Neural-network predictions for materials that may not exist:

amorphous Ti85Pb11N4 oxide; ML-DFT (r2SCAN) (remark: a learned potential made the glass); ε$_s$ 31.9
amorphous Ga$_2$O$_3$-MgO-ZnO-SnO$_2$ (molar ratio 27.4:38.2:21.7:12.7); ML-DFT (r2SCAN) (remark: a learned potential made the glass); ε$_s$ 11.7
amorphous Ge36Se31Te33; ML-DFT (r2SCAN) (remark: a learned potential made the glass); ε$_s$ 17.0
amorphous Si60Y40 oxynitride with 40% N; ML-DFT (r2SCAN) (remark: a learned potential made the glass); ε$_s$ 12.1
amorphous Y$_2$O$_3$-doped TiO$_2$ (4.2 mol% Y$_2$O$_3$); ML-DFT (r2SCAN) (remark: a learned potential made the glass); ε$_s$ 31.5
amorphous TiO$_2$-ZnO-SiO$_2$ (molar ratio 44:37:19); ML-DFT (r2SCAN) (remark: a learned potential made the glass); ε$_s$ 16.5
amorphous Bi41Ta40Mg19 oxide; ML-DFT (r2SCAN) (remark: a learned potential made the glass); ε$_s$ 22.8
amorphous Bi$_2$O$_3$-TeO$_2$-PbO (molar ratio 30.7:43.1:26.1); ML-DFT (r2SCAN) (remark: a learned potential made the glass); ε$_s$ 24.0
amorphous SiO$_2$-B$_2$O$_3$-In$_2$O$_3$-GeO$_2$ (molar ratio 66.7:18.6:9.6:5.1); ML-DFT (r2SCAN) (remark: a learned potential made the glass); ε$_s$ 5.11
amorphous TiO$_2$-doped Ta$_2$O$_5$ (24.6 mol% TiO$_2$); ML-DFT (r2SCAN) (remark: a learned potential made the glass); ε$_s$ 20.3
amorphous GeO$_2$-SiO$_2$-ZnO (molar ratio 49:34:17); ML-DFT (r2SCAN) (remark: a learned potential made the glass); ε$_s$ 5.99
amorphous C$_{44}$Zr$_{33}$Mo$_{23}$ (3.434 g/cm3); ML-DFT (r2SCAN) (remark: a learned potential made the glass); ε$_s$ 15.2
amorphous Si$_{0.65}$Sc$_{0.21}$Hf$_{0.07}$Zr$_{0.07}$O$_{1.26}$N$_{0.42}$; ML-DFT (r2SCAN) (remark: a learned potential made the glass); ε$_s$ 9.6
amorphous Ta$_2$O$_5$-TeO$_2$ (molar ratio 36.1:63.9); ML-DFT (r2SCAN) (remark: a learned potential made the glass); ε$_s$ 21.1
amorphous Ta$_2$O$_5$-SiO$_2$-ZrO$_2$-TiO$_2$ (molar ratio 36.1:31.3:24.5:8.2); ML-DFT (r2SCAN) (remark: a learned potential made the glass); ε$_s$ 14.3
amorphous K$_2$O-HfO$_2$-SiO$_2$ (molar ratio 49.3:34.3:16.4); ML-DFT (r2SCAN) (remark: a learned potential made the glass); ε$_s$ 9.9